Fd-3m LuRh2(111) on P6/mmm TaB2(0001) by ML-r²SCAN+rVV10 (remark: this method failed a lab check) => work per unit area to separate the interface into two free surfaces 5.52 J/m^2
cubic GeTe (100) on top of tetragonal AlInAs₂ (112) [zincblende (110)], fit 2 by ML-r²SCAN+rVV10 (remark: this method failed a lab check) => work per unit area to separate the interface into two free surfaces 0.59 J/m^2
tetragonal BaHfN₂ (001) on top of orthorhombic CdP₂ (100) by ML-r²SCAN+rVV10 (remark: this method failed a lab check) => work per unit area to separate the interface into two free surfaces 0.78 J/m^2
P63mc ZnS(10-10) [4H polytype] on F-43m SiGe(110) by ML-r²SCAN+rVV10 (remark: this method failed a lab check) => work per unit area to separate the interface into two free surfaces 1.07 J/m^2
rhombohedral NiS (11-20) on top of tetragonal GeO₂ (110) by ML-r²SCAN+rVV10 (remark: this method failed a lab check) => work per unit area to separate the interface into two free surfaces 0.60 J/m^2
monoclinic Cu₂SiS₃ (010) on top of cubic GeTe (110) by ML-r²SCAN+rVV10 (remark: this method failed a lab check) => work per unit area to separate the interface into two free surfaces 0.41 J/m^2
B3 BeTe (110) on top of cubic In₂O₃ (110) by ML-r²SCAN+rVV10 (remark: this method failed a lab check) => work per unit area to separate the interface into two free surfaces 1.63 J/m^2
InSe (0001) [P6₃/mmc] on top of cubic Li₂Te (111) by ML-r²SCAN+rVV10 (remark: this method failed a lab check) => work per unit area to separate the interface into two free surfaces 0.24 J/m^2
hexagonal WSe₂ (0001) on top of tetragonal ScPO₄ (110) by ML-r²SCAN+rVV10 (remark: this method failed a lab check) => work per unit area to separate the interface into two free surfaces 0.25 J/m^2
face-centered cubic Au (111) on top of hexagonal AlN (11-20) by ML-r²SCAN+rVV10 (remark: this method failed a lab check) => work per unit area to separate the interface into two free surfaces 1.39 J/m^2
cubic PbSe (111) on top of K2NiF4-type Ba₂ZrS₄ (001) by ML-r²SCAN+rVV10 (remark: this method failed a lab check) => work per unit area to separate the interface into two free surfaces 0.43 J/m^2
orthorhombic Ir₂Si (010) on top of hexagonal Ti₂AlC (0001), fit 2 by ML-r²SCAN+rVV10 (remark: this method failed a lab check) => work per unit area to separate the interface into two free surfaces 5.81 J/m^2
B3 AlSb (110) on top of tetragonal CuInS₂ (101) by ML-r²SCAN+rVV10 (remark: this method failed a lab check) => work per unit area to separate the interface into two free surfaces 0.89 J/m^2
trigonal HfS₂ (0001) on top of orthorhombic BaMgF₄ (010) by ML-r²SCAN+rVV10 (remark: this method failed a lab check) => work per unit area to separate the interface into two free surfaces 0.24 J/m^2
tetragonal HgI₂ (001) on top of kesterite-type Cu₂ZnSnS₄ (001), fit 2 by ML-r²SCAN+rVV10 (remark: this method failed a lab check) => work per unit area to separate the interface into two free surfaces 0.38 J/m^2
body-centered cubic Nb (110) on top of β-Co (100) by ML-r²SCAN+rVV10 (remark: this method failed a lab check) => work per unit area to separate the interface into two free surfaces 4.62 J/m^2
B1 ThSe (100) on top of tetragonal CuMnAs (001) by ML-r²SCAN+rVV10 (remark: this method failed a lab check) => work per unit area to separate the interface into two free surfaces 2.09 J/m^2
Im-3m Nb(100) on Fddd TiSi2(010), fit 3 by ML-r²SCAN+rVV10 (remark: this method failed a lab check) => work per unit area to separate the interface into two free surfaces 3.97 J/m^2
F-43m NbFeSb(110) on Fd-3m MgCu2(110), fit 2 by ML-r²SCAN+rVV10 (remark: this method failed a lab check) => work per unit area to separate the interface into two free surfaces 2.95 J/m^2
tetragonal Sn (100) on top of monoclinic As₂S₃ (010) by ML-r²SCAN+rVV10 (remark: this method failed a lab check) => work per unit area to separate the interface into two free surfaces 0.35 J/m^2
monoclinic Ni₃Sn₄ (001) on top of cubic YZn (100) by ML-r²SCAN+rVV10 (remark: this method failed a lab check) => work per unit area to separate the interface into two free surfaces 2.64 J/m^2
B1 TbTe (100) on top of cubic BAs (111)B by ML-r²SCAN+rVV10 (remark: this method failed a lab check) => work per unit area to separate the interface into two free surfaces 1.57 J/m^2
P63/mmc La(0001) on C2/c BiVO4(11-1), fit 2 by ML-r²SCAN+rVV10 (remark: this method failed a lab check) => work per unit area to separate the interface into two free surfaces 3.14 J/m^2
α-CaF₂ (110) on top of SnSe (010) [Cmcm] by ML-r²SCAN+rVV10 (remark: this method failed a lab check) => work per unit area to separate the interface into two free surfaces 0.35 J/m^2